Formula & Space group & System & Method & Remark & Result \\
\hline
Cd21Zn3Mg8Se32(10-12) slab & P-6m2, hexagonal & - & ML-r2SCAN meta-GGA & - & surface energy 0.49 J/m² \\
Ba6Ho9NaO26 & P3, trigonal & - & ML-r2SCAN meta-GGA & - & energy of formation -3.00 eV per atom \\
non-crystalline Si–Ta–Al–O–N (16.8 at.% Si, 10.5 at.% Ta, 7.7 at.% Al, 52 at.% O and 13 at.% N) & - & - & ML-r2SCAN meta-GGA & a learned potential made the glass & estimated gap with tail states 2.78 eV \\
Cu7Ga4RbO16 & P-3c1, trigonal & for T = 300 K & ML-r2SCAN+U & - & isotopically pure lattice thermal conductivity 9.0 W/(m K) \\
Li2BaCl4 & I422 & (100) surface & ML-r2SCAN+D4 & - & ionization potential 7.44 eV \\
CdZn4Te4Se & Imm2 & Ge on Zn's site & ML-r2SCAN+rVV10 with HSE06 band edges & further charges may be stable & transition level above valence band (+1/0) 0.72 eV \\
Pr2Fe5Sn4 & Fmmm & - & ML-r2SCAN meta-GGA & 4f levels left out & estimated band gap 0.00 eV \\
Al3Ti2Ba3SiS10O5 & P-1, triclinic & - & ML-r2SCAN+U & - & bulk modulus 41.9 GPa \\
Zn3Fe4(11-23) slab & R-3m, rhombohedral & - & ML-r2SCAN meta-GGA & - & work function 4.28 eV \\
Hf2ZnGa3 & Cmmm & - & ML-r2SCAN meta-GGA & - & bulk modulus 120 GPa \\
a-Sc0.8Ti0.2O1.6/WSe2 monolayer interface & - & - & ML-r2SCAN with hybrid band edges & a learned potential made the glass; this method failed a lab check & electron barrier 1.40 eV \\
non-crystalline SiB0.408 (density 2.336 g/cm³) & - & - & ML-r2SCAN+rVV10 & a learned potential made the glass & formation energy 0.32 eV/atom \\